Learned estimates of DFT results for materials that may not exist (not simulated directly).

With an ML model of a dielectric-dependent hybrid + SOC, we obtain for the interface of β-Al0.75In0.5Ga0.75O3 with β-AlGa0.5In0.5O3, (001) orientation, at the in-plane lattice constant of β-Al1.5Ga0.5O3 (remark: this method failed a lab check) a hole barrier from the first layer into the second layer of 0.07 eV.
With an ML model of a dielectric-dependent hybrid + SOC, we obtain for the interface of BaSnO3 with CaTi0.25Zr0.75O3, (001) orientation, at the in-plane lattice constant of NdAlO3 (remark: this method failed a lab check) a hole barrier from the first layer into the second layer of -0.38 eV.
With an ML model of a dielectric-dependent hybrid + SOC, we obtain for the interface of BiLu0.5Al0.5O3 with Sr0.5Pb0.5Sn0.75Ti0.25O3, (001) orientation, at the in-plane lattice constant of Ba0.5Pb0.5Hf0.25Sn0.75O3 (remark: this method failed a lab check) a hole barrier from the first layer into the second layer of 0.01 eV.
With an ML model of a dielectric-dependent hybrid + SOC, we obtain for the interface of Ag0.5K0.5NbO3 with KTaO3, (001) orientation, at the in-plane lattice constant of KNbO3 (remark: this method failed a lab check) a hole barrier from the first layer into the second layer of 0.46 eV.
With an ML model of a dielectric-dependent hybrid + SOC, we obtain for the interface of SrTiO3 with NaNb0.5Ta0.5O3, (001) orientation, at the in-plane lattice constant of GdScO3 (remark: this method failed a lab check) a hole barrier from the first layer into the second layer of 0.34 eV.
With an ML model of a dielectric-dependent hybrid + SOC, we obtain for the interface of β-Ga1.75In0.25O3 with β-Al1.25In0.25Ga0.5O3, (−201) orientation, at the in-plane lattice constant of β-Ga2O3 (remark: this method failed a lab check) a hole barrier from the first layer into the second layer of 0.28 eV.
Calculations on β-Al0.5Ga1.5O3/β-Al0.75In0.25GaO3 on β-Al0.25Ga1.75O3(−201) with an ML model of a dielectric-dependent hybrid + SOC (remark: this method failed a lab check) yield a hole barrier from the first layer into the second layer of -0.09 eV.
With an ML model of a dielectric-dependent hybrid + SOC, we obtain for the interface of β-In0.5Al0.5GaO3 with β-Al1.5In0.25Ga0.25O3, (001) orientation, at the in-plane lattice constant of β-Ga2O3 (remark: this method failed a lab check) a hole barrier from the first layer into the second layer of 0.52 eV.
Calculations on the interface of β-Ga1.75Al0.25O3 with β-Ga1.5In0.5O3, (−201) orientation, at the in-plane lattice constant of β-Al0.75Ga1.25O3 with an ML model of a dielectric-dependent hybrid + SOC (remark: this method failed a lab check) yield a hole barrier from the first layer into the second layer of -0.39 eV.
Calculations on the interface of β-Ga1.75In0.25O3 with β-Ga0.5Al1.5O3, (001) orientation, at the in-plane lattice constant of β-AlGaO3 with an ML model of a dielectric-dependent hybrid + SOC (remark: this method failed a lab check) yield a hole barrier from the first layer into the second layer of 0.37 eV.
With an ML model of a dielectric-dependent hybrid + SOC, we obtain for β-In0.5Ga1.5O3/β-Ga2O3 on β-Al0.5Ga1.5O3(−201) (remark: this method failed a lab check) a hole barrier from the first layer into the second layer of 0.35 eV.
With an ML model of a dielectric-dependent hybrid + SOC, we obtain for La0.5Y0.5ScO3/CaHfO3 on BaTiO3(001) (remark: this method failed a lab check) a hole barrier from the first layer into the second layer of 0.51 eV.